These notes report only estimates from a machine-learned model of what the named methods would give, not calculations or measurements. Some random noise has been added.

Based on surrogate r2SCAN, the separation energy per unit area (after relaxation, impurity kept on the side that minimizes the energy) for delafossite-type PtCoO2(11-20) covered first with S at 12.7 atoms per nm² and then with Pd(001) (remark: not checked against measurements) is estimated at 1.3 J/m².
The entry for an overlayer of Ag(111) on rock salt-type ZrN(001) with S at 0.87 monolayer coverage at the buried interface (remark: not checked against measurements) records the surrogate r2SCAN relaxed interfacial work of separation as about 0.60 J/m2.
Next is Cr(110) in contact with TiB(210) (FeB structure) across an interface containing an amount of Al equivalent to 0.83 ML (remark: this method has passed no lab check, and failed one on pairs that react), where surrogate r2SCAN+rVV10 puts the relaxed film-substrate work of separation at 3.1 J/m².
Within the surrogate r2SCAN approximation, the work of separation for an overlayer of Ta(110) on Ti5Si3(10-10) (Mn5Si3 structure) with 5.3 Cl atoms per square nanometre at the buried interface (remark: not checked against measurements) takes the value 0.7 J/m².
Question: For the La(111)/Al-ended Ti3AlC2(0001) (312 MAX structure) stack with a sheet density of 1.2e15 F atoms per cm² between the layers (remark: this method has passed no lab check, and failed one on pairs that react), what is the relaxed film-substrate work of separation in surrogate r2SCAN+rVV10? Answer: 0.66 J/m².
What does surrogate r2SCAN give for the work of separation of Sn(100)/OsB2(210) (ruthenium diboride structure) with 2.5e14 atoms/cm² of Mg between film and substrate (remark: not checked against measurements)? 1.27 J/m².
Evaluating the interfacial work of separation (both surfaces relaxed, impurity retained by the one that binds it more strongly) for the La(001)/Hf-ended SrHfO3(101) (orthorhombic perovskite structure) interface with 1/3 ML of Cl (remark: this method failed a lab check: a work of adhesion's change between two substrates) with surrogate r2SCAN+rVV10 gives 1.53 J/m².
The surrogate r2SCAN result for the film-substrate work of separation (including relaxation, with the impurity remaining on the surface where it is more stable) of the Sb(0001)/Hf-ended HfB2(0001) (aluminium diboride structure) boundary decorated with Si impurities at 9.8e14 cm⁻² (remark: not checked against measurements) is 0.74 J/m².
The surrogate r2SCAN+rVV10 result for the film-substrate work of separation (including relaxation, with the impurity remaining on the surface where it is more stable) of Au(111) on Re-ended rhenium diboride-type ReB2(0001) with 13.8 atoms of B per square nanometre where the two meet (remark: this method has passed no lab check, and failed one on pairs that react) is about 3.2 J/m².
Using surrogate r2SCAN, we find that the interfacial work of separation for Pb(001) in contact with X2 oxyorthosilicate-type Y2SiO5(001) across an interface containing 7.6 atoms of S per square nanometre (remark: not checked against measurements) is 0.7 J/m².
Based on surrogate r2SCAN, the separation energy per unit area (after relaxation, impurity kept on the side that minimizes the energy) for the interface between CuAu(101) and molybdenum disilicide-type WSi2(101) containing 1.2e15 S atoms per square centimetre (remark: not checked against measurements) is estimated at about 0.8 J/m².
For a system consisting of the Ba(110)/TaN-ended Ta2N(10-11) (ε-Fe2N structure) junction incorporating 4.2e14 atoms/cm² of B (remark: not checked against measurements), the surrogate r2SCAN work of separation is 1.59 J/m².
Method: surrogate r2SCAN; property: film-substrate work of separation (including relaxation, with the impurity remaining on the surface where it is more stable); structure: Au(001) in contact with monoclinic tungsten trioxide-type WO3(001) across an interface containing 3.7e14 atoms/cm² of C (remark: not checked against measurements); value: about 0.2 J/m².
At the surrogate r2SCAN+rVV10 level, the relaxed work of separation (cost per unit area of detaching the film, with the impurity on the more favourable face) for the Cd(0001)/β-YF3-type YF3(010) stack with 3.6e14 B atoms per square centimetre between the layers (remark: this method failed a lab check: a work of adhesion's change between two substrates) is 0.5 J/m2.
For the interfacial work of separation (both surfaces relaxed, impurity retained by the one that binds it more strongly) for Ni2Si(100) (Co2Si structure) covered first with 11.6 C atoms per square nanometre and then with K(110) (remark: this method has passed no lab check, and failed one on pairs that react), the surrogate r2SCAN+rVV10 value is 1.3 J/m2.
